Rough figures, taken from calculations and perturbed at random

germanium (Ge), P interstitial migration, singly positive; approximate r2SCAN; Em (3D): 0.54 eV
4H-silicon carbide, F-B pair (F_{C}–B_{C}); approximate HSE06; (+2/0) defect level above the top of the valence band: 1.78 eV
HfO2 (space group Pca21), Ti on Hf's site next to Zr on Hf's site; approximate HSE06; (-1/-2) defect level above the top of the valence band: 5.28 eV
corundum (alumina), H-C pair (Hᵢ–C_{Al}); approximate HSE06; E_bind (Fermi energy at mid-gap, positive means attraction): 2.35 eV
gallium nitride (GaN), P-F pair (P_{N}–F_{N}); approximate HSE06; E_bind (neutral pair from neutral constituents, positive means attraction): 1.11 eV
β-gallium oxide (space group #12), Ga-vacancy-assisted migration of Ga-site Hf, doubly negative; approximate r2SCAN (remark: r2SCAN's barrier changed by -0.35 eV from the smaller supercell to the larger, so it may not be converged in the cell's size); migration energy along [0 1 0]: 2.68 eV
ordered ferroelectric Hf₀.₅Zr₀.₅O₂ (space group #7), Pd interstitial migration, net charge 0; approximate HSE06; migration energy along [1 0 0]: 0.58 eV
cubic Sc2O3 (space group Ia-3), F on O's site next to a vacancy of Sc; approximate HSE06 (remark: the host may rearrange around F_O–v_Sc(+1)); E_bind (F_{O}⁺¹ + V_{Sc}⁰ ⇌ (F_{O}–V_{Sc})⁺¹, positive means attraction): 0.39 eV
A-type lanthanum oxide, Zr-Al pair (Zr_{La}–Al_{La}); approximate HSE06; E_bind (Al_{La}⁰ + Zr_{La}⁺¹ ⇌ (Al_{La}–Zr_{La})⁺¹, positive means attraction): 0.3 eV
aluminum nitride (AlN), Ti-S pair (Ti_{Al}–S_{N}); approximate HSE06 (remark: at or just beyond a band edge in HSE06); (0/-1) defect level above the top of the valence band: 5.97 eV
InP (space group F-43m), Sn migration by the interstitial mechanism, zinc-blende, charge +2; approximate HSE06; Em (3D): 1.88 eV
quartz (silica) (space group #154), Cu-C pair (Cuᵢ–C_{O}); approximate HSE06 (remark: the host may rearrange around C_O–Cu_i(-3); C_O–Cu_i(-3) may not be converged); (-1/-3) defect level above the top of the valence band: 7.09 eV
2H-tungsten diselenide, vacancy-Ta pair (V_{Se}–Ta_{W}); approximate HSE06; E_bind (Fermi energy at mid-gap, positive means attraction): -0.12 eV
monoclinic ZrO2 (space group P21/c), N on O's site next to Y on Zr's site; approximate HSE06; E_bind (N_{O}⁻¹ + Y_{Zr}⁻¹ ⇌ (N_{O}–Y_{Zr})⁻², positive means attraction): -0.43 eV
zinc telluride (ZnTe), H interstitial migration, singly positive; approximate r2SCAN; Em (3D): 0.51 eV
zinc-blende GaP (space group F-43m), N on P's site next to interstitial H; approximate HSE06; E_bind (N_{P}⁰ + Hᵢ⁻¹ ⇌ (N_{P}–Hᵢ)⁻¹, positive means attraction): 0.73 eV